Task: estimate the ML-r2SCAN result for CsTa17TiSi14N41 (Pm).
Answer: bulk modulus 84 GPa

Q: What does ML-r2SCAN give for Al6O5 (C2/m)?
A: The bulk modulus is 115 GPa.

Q: What does ML-r2SCAN give for La3FeIn3Al2 (P-62m)?
A: The bulk modulus is 60 GPa.

Q: What does ML-r2SCAN give for Rh32ZnAl31 (R3m)?
A: The bulk modulus is 215 GPa.

Q: What does ML-r2SCAN give for Ca2AgAlTi4O12 (P42/nmc)?
A: The bulk modulus is 203 GPa.

Q: What does ML-r2SCAN give for LaCoMoB2 (I-4m2)?
A: The bulk modulus is 125 GPa.

Q: What does ML-r²SCAN+rVV10 give for YAg2V2O4Se2 (I4/mmm)?
A: The bulk modulus is 111 GPa.

Q: What does ML-r2SCAN give for HfTiAs2 (P63mc)?
A: The bulk modulus is 128 GPa.

Task: estimate the ML-r2SCAN result for Pt2CuGa (Pmmn).
Answer: bulk modulus 206 GPa

Q: What does ML-r²SCAN+rVV10 give for Mn3Sb8Te15O3 (C2/m)?
A: The bulk modulus is 30.8 GPa.

Task: estimate the ML-r2SCAN result for Sr2MgAu3Ga4 (P-4m2).
Answer: bulk modulus 69 GPa

Task: estimate the ML-r2SCAN result for Pm6CdIn5 (Immm).
Answer: bulk modulus 57 GPa